Approximate values from a learned model for real and hypothetical materials (not simulated directly):

| crystal | symmetry | system | method | remark | result |
|---|---|---|---|---|---|
| AlHS | P-1 | - | ML-r2SCAN | - | Tr(κL)/3 of the isotopically pure material at 300 K (BTE, r2SCAN functional) 10.5 W/m-K |
| dimanganese phosphide | Pnma | P/Mn site exchange, charge: 0 | ML-r2SCAN | - | close anti-site pair energy 3.66 eV |
| BaAu4Ga4 | P42/nmc | (211) surface | ML-r2SCAN | - | surface energy γ 0.73 J/m² |
| glassy 39Sc2O3·37Ta2O5·24La2O3 | - | - | ML-r2SCAN | a learned potential made the glass | ΔEf -3.31 eV atom⁻¹ |
| SnAgK2Cs5Sb4 | P-1 | - | ML-r2SCAN | - | G 5.6 GPa |
| IrO2 (110)/single-layer PtTe2 junction | - | - | ML-r²SCAN+rVV10 | - | unrelaxed work of adhesion 1.19 J/m² |
| MgZnO (Mg fraction 0.25)/MgZnO (Mg fraction 0.375), (0001) orientation, at the in-plane lattice constant of GaN | - | - | ML-HSE06 + SOC | this method failed a lab check | valence-band edge of Mg0.25Zn0.75O above that of Mg0.375Zn0.625O 0.14 eV |
| V8TlTe14S2 (0 0 1) surface | Pm | - | an ML model of the study of adsorption in HSE06+D4 (starting from r²SCAN's structures) | - | HSE06+D4 adsorption energy of hydrogen -0.18 eV |
| MgSr2N2 | I4/mmm | interstitial nitrogen | ML-HSE06 | further charges may be stable | ε(+1/0) − Ev 0.85 eV |
| P63/m Si3N4 (10-10)/I-42d CdSnP2 (101) | - | - | ML-r²SCAN+rVV10 with HSE06 band edges | - | valence-band edge of Si3N4 above that of CdSnP2 -1.47 eV |
| Pt | Fm-3m | dilute Ba solute | ML-r2SCAN | - | solution energy referenced to the solute's elemental chemical potential 1.43 eV |
| Mn2MgNaO4 | P-1 | - | ML-r²SCAN+U | - | predicted bandgap 1.08 eV |